ML-r2SCAN with HSE06 band edges predicts that S on the Cl site in triclinic OsC3O3Cl2 (space group P-1) (remark: further charges may be stable) has a transition level above valence band (+1/0) of 0.85 eV.

ML-hybrid DFT (HSE06) predicts that C on the N site in hexagonal SrYSi4N7 (space group P6_3mc) (remark: further charges may be stable) has a transition level above valence band (+1/0) of 0.63 eV.

ML-r2SCAN with HSE06 band edges gives the O self-interstitial in monoclinic Ba3Sc2Ir2O12 (space group Cc) (remark: further charges may be stable) a transition level above valence band (+1/0) of 0.85 eV.

ML-DD-RSH-CAM gives N on the Sn site in orthorhombic Ag2SnTeSe2 (space group Cmc2_1) (remark: further charges may be stable) a transition level above valence band (+1/0) of 0.22 eV.

ML-r2SCAN with HSE06 band edges gives F on S's site in PtS (space group P42/mmc) (remark: further charges may be stable) a transition level above valence band (+1/0) of 1.39 eV.

ML-hybrid DFT (HSE06) gives a Zr vacancy defect in monoclinic Sr8Zr7Mn8CoN23 (space group Pc) (remark: further charges may be stable) a transition level above valence band (+1/0) of 0.49 eV.

ML-DD-RSH-CAM predicts that Sr on Ag's site in AgSrAlF6 (space group P-31c) (remark: further charges may be stable) has a transition level above valence band (+1/0) of 7.09 eV.

ML-hybrid DFT (HSE06) predicts that Si on N's site in C28H16Cu2FeN12 (space group P-1) (remark: further charges may be stable) has a transition level above valence band (+1/0) of 0.36 eV.

ML-r2SCAN with HSE06 band edges gives vanadium on the In site in hexagonal indium(III) nitride (InN) (space group P6_3mc) (remark: further charges may be stable) a transition level above valence band (+1/0) of 0.74 eV.

ML-r2SCAN+rVV10 with HSE06 band edges predicts that a Be vacancy defect in tetragonal ZnBeHf2As4 (space group I-4) (remark: further charges may be stable) has a transition level above valence band (+1/0) of 0.17 eV.

ML-r2SCAN+rVV10 with HSE06 band edges predicts that an I vacancy defect in orthorhombic CsSn2I5 (space group Cmmm) (remark: further charges may be stable) has a transition level above valence band (+1/0) of 0.82 eV.

ML-hybrid DFT (HSE06) predicts that In on the Cd site in orthorhombic Cu2CdSiTe2S2 (space group Fmm2) (remark: further charges may be stable) has a transition level above valence band (+1/0) of 0.76 eV.